Read every value below as a machine-learned estimate of what the stated method would give, not as a calculation or measurement. Some random noise has been added.

With estimated HSE06, the pairing energy (isolated neutral defects minus neutral pair, positive if bound) for an interstitial Fe atom immediately neighbouring the Ni_i defect in MoS2 (P63/mmc) is about 1.27 eV.
Estimated binding energy (cost of moving the two defects far apart, all species neutral) for the 1NN complex of N occupying one O site with a single W atom replacing Sn in rutile SnO2 (estimated HSE06): 1.8 eV.
Note on the first-neighbour pair formed by interstitial Sc and substitutional Sb on the C site in 4H-SiC: pair dissociation energy (energy needed to split the neutral pair into isolated neutral defects) with estimated HSE06 is 0.5 eV.
The estimated HSE06 data give the binding energy (separated minus paired, all defects neutral) for the nearest-neighbour configuration of one Ba atom in place of a host Ga atom and Cl substituting for N in wurtzite GaN as 3.21 eV.
The predicted neutral-pair binding energy (positive when the pair is more stable than its separate neutral parts) for Cu substituting for In and one Be atom in place of a host In atom on neighbouring sites in bixbyite In2O3, using estimated HSE06, is 0.6 eV.
Within the estimated HSE06 approximation, the complex binding energy (sum of the two neutral formation energies minus that of the neutral pair) for a vacancy left by a missing N atom adjacent to one vanadium atom in an interstitial position in Si2N2O (Cmc21) takes the value 3.77 eV.
Result for a complex of the N-on-O substitution and the Mn_i defect at nearest-neighbour separation in bixbyite Y2O3 (remark: all defects neutral), estimated HSE06 level, pair binding energy: about 3.9 eV.
Density functional theory with estimated HSE06 puts the defect binding energy (pair and separate parts all uncharged, positive means bound) for monoclinic HfO2 with Ni on the Hf sublattice sitting right next to Mn at an interstitial site at about 6.6 eV.
At the estimated HSE06 level, the pair binding energy (neutral charge states, negative if unbound) for a single Zr atom replacing Cd and interstitial F in adjacent positions in the zinc-blende CdTe lattice is about 3.07 eV.
The estimated HSE06 functional places the defect-pair binding energy for Mn at an interstitial site next to the Ti interstitial in rhombohedral LaAlO3 (remark: all defects neutral) at about 2.2 eV.
